Compound & Symmetry & Functional & Interband contribution to ε2 at 3 eV \\
\hline
Ga2FeCoRu2 & P4/nmm & ML-r²SCAN & 18.3 \\
barium lithium silver germanide (Ba8Li4Ag9Ge3) & Pbcn & ML-r²SCAN & 6.54 \\
V-Zn-Co-W compound V2Zn3Co8W3 & P4/nmm & ML-r²SCAN & 24.7 \\
Co-Be compound CoBe2 & P-62m & ML-r²SCAN & 12.9 \\
NaCl-type dysprosium antimonide & - & ML-r2SCAN+rVV10 & 11.4 \\
Mg15Ga15Bi5Pd10Rh & C2 & ML-r²SCAN & 13.4 \\
PuBe2 & Fd-3m & ML-r²SCAN & 13.4 \\
Ti-Pd-Ru-Zn compound Ti3PdRu2Zn3 & P-62m & ML-r²SCAN & 20.5 \\
Hf-Ti-Os-In compound HfTiOsIn & P4mm & ML-r²SCAN & 22.0 \\
La-Co-Ni-Pb compound La6Co2Ni3Pb9 & Pnnm & ML-r²SCAN & 14.7 \\
La2As3PPd9Pt3 & P-4m2 & ML-r²SCAN & 12.3 \\
TaAu2Zn2 & Cmmm & ML-r²SCAN & 13.8 \\
Al2Ga3Cu5P2Au10 & P4/mmm & ML-r²SCAN & 10.5 \\
Pt4Ir3NiMn2La2 & P4/mmm & ML-r²SCAN & 16.9 \\
Ag-Ni-Bi compound Ag4Ni2Bi3 & C2/m & ML-r²SCAN & 14.8 \\
Zr-Co-In compound Zr3Co8In & P3m1 & ML-r²SCAN & 18.6 \\
Au3Ru2Fe2Zn3Ti14 & Cmmm & ML-r²SCAN & 17.9 \\
lutetium zirconium nitride (LuZr2N3) & I4/mmm & ML-r²SCAN & 1.41 \\
ZrCo2NiSb14Ir2 & R-3m & ML-r²SCAN & 24.5 \\
Ti-Co-Ni compound Ti3Co2Ni & P-3m1 & ML-r²SCAN & 23.3 \\
Sr-Pd-Sc compound SrPd8Sc4 & I4/mmm & ML-r²SCAN & 12.9 \\
barium calcium tin oxide (Ba2CaSnO6) & Fm-3m & ML-r²SCAN & 0.143 \\
Sr4Ca2As3F2 & I4/mmm & ML-r2SCAN+rVV10 & 5.10 \\
Hf-Sc-Pd compound Hf2Sc3Pd & P4/mmm & ML-r²SCAN & 10.0 \\